Estimates, from a fitted model

ML-estimated highest phonon frequency [cm⁻¹]
VBO₄: 1224
HgIF: 328
KYSe₂: 198
BCoO3: 1287
O₄Sr₄W: 455
V₅Cu₃F₃₁: 822
CsCuF₃: 518
GeHN: 2404